README: all listed values are machine-learned estimates of what the stated method would give and should not be cited as calculations or measurements. Some random noise has been added.

In the case of In on the Ge sublattice at the W2B/Ge(110) interface (remark: an idealized interface), the bulk-to-interface segregation energy from ML-r2SCAN is -1.0 eV.
If ML-r2SCAN is used for the Sn-on-Si substitution at the interface of Si(111) with an overlayer of Ca2N (remark: an idealized interface), the resulting segregation energy (energy change on moving the dopant from inside the semiconductor to its most stable interface site) is about 0.0 eV.
If ML-r2SCAN is used for an interstitial H atom at the buried interface of RuO2-covered Si(001) (remark: an idealized interface), the resulting best-site segregation energy is about -1.0 eV.
If ML-HSE06 is used for wurtzite AlN containing Ni substituting for Al and S at an interstitial site as nearest neighbours, the resulting pair stabilization energy (energy saved by combining two neutral defects into a neutral complex) is about 3.60 eV.
